Estimates for ideal, clean interfaces

## ScPd3(110)/Ti3B4(001) interface
ML-estimated r2SCAN+rVV10 results
ideal work of separation: 3.73 J/m2

## AuSn4(010)/HfB2(10-11) interface
ML-estimated r2SCAN+rVV10 results
ideal work of separation: 1.94 J/m2

## cubic ZnS(111)B/BiO2(111) interface
ML-estimated r2SCAN+rVV10 results
ideal work of separation: 0.97 J/m2

## Ni3Sn4(100)/LiTa3O8(110) interface
ML-estimated r2SCAN+rVV10 results
remark: this method failed a lab check: work of separation
ideal work of separation: 0.79 J/m2

## Fd-3m LaRu2(111) on Pm-3m LuPd(110)
ML-estimated r2SCAN+rVV10 results
ideal work of separation: 2.5 J/m2

## P-3m1 PtSe2(0001) on Fm-3m PbSe(100)
ML-estimated r2SCAN+rVV10 results
remark: this method failed a lab check: work of separation
ideal work of separation: 0.4 J/m2

## HoS(100)/NdTe(100) interface
ML-estimated r2SCAN+rVV10 results
ideal work of separation: 0.86 J/m2

## Ti2N(110)/CaBr2(100) interface
ML-estimated r2SCAN+rVV10 results
remark: this method failed a lab check: work of separation
ideal work of separation: 0.83 J/m2

## Nb3Pt(110)/Li2Se(110) interface
ML-estimated r2SCAN+rVV10 results
remark: this method failed a lab check: work of separation
ideal work of separation: 1.51 J/m2

## TbHg(110)/MoC(11-20) interface
ML-estimated r2SCAN+rVV10 results
ideal work of separation: 3.19 J/m2

## NiAl(111)/Co2MnSi(111) interface
ML-estimated r2SCAN+rVV10 results
ideal work of separation: 5.59 J/m2

## PdHg(110)/NbAu2(10-10) interface
ML-estimated r2SCAN+rVV10 results
ideal work of separation: 3.55 J/m2

## Fm-3m LaTe(100) on Fd-3m LaRh2(111)
ML-estimated r2SCAN+rVV10 results
ideal work of separation: 1.95 J/m2

## P63/mmc Zr(0001) on Pmn21 Cu2ZnSiS4(010)
ML-estimated r2SCAN+rVV10 results
remark: this method failed a lab check: work of separation
ideal work of separation: 1.81 J/m2

## Fd-3m Si(111) on I41/amd BaCu2O2(100)
ML-estimated r2SCAN+rVV10 results
ideal work of separation: 1.45 J/m2

## Mo3Al2C(100)/Sr4P2O(001) interface
ML-estimated r2SCAN+rVV10 results
remark: this method failed a lab check: work of separation
ideal work of separation: 2 J/m2

## Pm-3m HfRu(100) on Fm-3m TaN(100)
ML-estimated r2SCAN+rVV10 results
ideal work of separation: 5.18 J/m2

## I41/amd ThSiO4(110) on Fm-3m LaP(100)
ML-estimated r2SCAN+rVV10 results
ideal work of separation: 0.76 J/m2

## TbHg(100)/Ti3InN(100) interface
ML-estimated r2SCAN+rVV10 results
ideal work of separation: 2.71 J/m2

## interface between Ca(111) and BaSO4(100)
ML-estimated r2SCAN+rVV10 results
remark: this method failed a lab check: a work of adhesion's change between two substrates
ideal work of separation: 1.03 J/m2

## interface between Al(111) and Mo2N(101)
ML-estimated r2SCAN+rVV10 results
remark: this method has passed no lab check, and failed one on pairs that react
ideal work of separation: 3.12 J/m2

## Cr(100)/SnO2(101) interface
ML-estimated r2SCAN+rVV10 results
remark: this method failed a lab check: work of separation
ideal work of separation: 4.5 J/m2

## P42/mnm V8N(100) on Fm-3m SrS(100)
ML-estimated r2SCAN+rVV10 results
remark: this method failed a lab check: work of separation
ideal work of separation: 1.4 J/m2

## TiW(110) [bcc (110)]/CdF2(110) interface
ML-estimated r2SCAN+rVV10 results
remark: this method failed a lab check: work of separation
ideal work of separation: 2.5 J/m2